Estimates from a network trained on simulations for real and hypothetical materials:

| Formula | Functional | Remark | Dielectric constant κ (static) |
|---|---|---|---|
| amorphous In85W10Ga5 oxide | ML-r2SCAN meta-GGA | a learned potential made the glass | 17.1 |